Estimated by a model fitted to DFT

zinc-blende ZnSe, complex of carbon in place of one zinc atom and tin in place of one zinc atom by ML-estimated HSE06 -> binding energy of the pair in charge state 0 1 eV
β-Ga2O3, complex of substitutional Na on the Ga sublattice and an extra, interstitial F atom by estimated HSE06 -> equilibrium binding energy at the conduction band's bottom -0.09 eV
sapphire (Al2O3), Hf on Al's site next to interstitial Ni by ML-estimated HSE06 -> binding energy for Hf_Al(+1) + Ni_i(+2) → Hf_Al–Ni_i(+3) -0.89 eV
monoclinic HfO2, Mo_Hf-Ta_Hf pair by ML-HSE06 -> energy gain upon Mo_Hf(-2) + Ta_Hf(-1) → Mo_Hf–Ta_Hf(-3) 0.02 eV
2H-MoS2 in P63/mmc, complex of Li occupying one Mo site and F at a site normally held by S at nearest-neighbour separation by ML-HSE06 -> binding energy associated with F_S(0) + Li_Mo(-1) → F_S–Li_Mo(-1) 2.24 eV
diamond cubic Si, Pd on Si's site next to interstitial Cl by surrogate HSE06 -> binding energy associated with Pd_Si(-1) + Cl_i(0) → Pd_Si–Cl_i(-1) 1.34 eV
zinc-blende GaAs, nitrogen at an arsenic site next to a Cr_i interstitial by surrogate HSE06 -> binding energy of the 0 complex 0.44 eV
quartz-type GeO2, B on Ge's site next to interstitial Mn by ML-predicted HSE06 -> binding energy (positive if they attract) (between neutral defects) 4.6 eV
wurtzite BeO, substitutional Ti on the Be sublattice beside B at a Be site by ML-estimated HSE06 -> neutral complex dissociation energy 1.27 eV
zinc-blende CdTe, interstitial F paired with As occupying one Te site at nearest-neighbour distance by surrogate HSE06 -> energy gain upon As_Te(-1) + F_i(+1) → As_Te–F_i(0) 0.72 eV
bixbyite Y2O3, P at a site normally held by O with Hf occupying one Y site as its nearest neighbour by surrogate HSE06 -> binding energy evaluated at the conduction band's bottom 0.52 eV
zinc-blende GaSb, substitutional Al on the Ga site in the first coordination shell of substitutional Al on the Ga site by ML-estimated HSE06 -> binding energy (positive if they attract) (Al_Ga(0) + Al_Ga(0) → Al_Ga–Al_Ga(0)) -0.03 eV
wurtzite ZnO in P63mc, Al on Zn's site next to Y on Zn's site by ML-HSE06 -> pair binding energy for a Fermi level at the valence band's top -0.42 eV
α-quartz SiO2, N on O's site next to interstitial Cu by estimated HSE06 -> complex binding energy, N_O(-1) + Cu_i(+1) → N_O–Cu_i(0) 2.01 eV
zinc-blende InP in F-43m, As at an In site next to Si replacing an In atom by estimated HSE06 -> E_B (neutral) 0.19 eV
m-ZrO₂, substitutional titanium impurity at the zirconium site complexed with a vanadium interstitial by surrogate HSE -> association energy (Ti_Zr¹⁻ + vanadiumᵢ¹⁻ → (Ti_Zr–vanadiumᵢ)²⁻, energy released on pairing) 0.42 eV